Approximate values from a learned model for real and hypothetical materials (not calculations)

We ran ML-r2SCAN meta-GGA on the (101) surface of Zr7N9 (space group C2/m) and found that its E<sub>vac</sub> − E<sub>F</sub> is 3.41 eV.